Properties predicted by machine learning for possibly hypothetical materials (not calculations)

ML-r²SCAN gives LaAl2Cu2Ir6 in C2/m a colour CIELAB (L*) of 82.
ML-r²SCAN gives LaTa5Ti11Nb3 in P-1 a magnetic moment of 0.00 μB/atom.
ML-r2SCAN+rVV10 predicts that Rb<sub>3</sub>GeSe<sub>3</sub> in C2/c, #15 (at 300 K) has a frequency below which heat is carried (50%) of 23 cm-1.
ML-r²SCAN predicts that ErHf<sub>3</sub>Ga<sub>2</sub>Co<sub>3</sub> in Fd-3m, #227 (remark: probably metallic, and in good metals electrons carry most of the heat) has a minimum lattice thermal conductivity of 0.78 W/(m K).
ML-r²SCAN predicts that RhPtAuIn in F-43m, #216 has a reflectance (633 nm) of 56 %.
ML-r²SCAN gives Ta12Nb5V3Rh4 in Cm a lowest plasma frequency of 2.9 eV.
ML-r2SCAN+rVV10 gives S<sub>2</sub>CaBi<sub>2</sub>Sb<sub>4</sub> in Immm, #71 an absorption of a small sphere in water (400 to 700 nm) of 12 μm²/μm³.
ML-r²SCAN gives K3Zn2N in P4132 an elastic constant (C12) of 12 GPa.